Estimated by a model fitted to DFT

| compound | space group | system | method | result |
|---|---|---|---|---|
| HfO2 | Pca21 | interstitial Li next to interstitial Na | surrogate HSE06 | binding energy of the neutral pair 0.79 eV |
| wurtzite GaN | P63mc | complex of S at a N site and a V_N vacancy | estimated HSE06 | fixed-charge binding energy (q = 0) 1.03 eV |